1. BaMgCr2O8 (space group R-3): ML-r²SCAN+U and HSE06 low-frequency dielectric constant 8.8
2. lithium zirconium phosphate (space group R-3c): ML-DFT (r2SCAN) low-frequency dielectric constant 10.7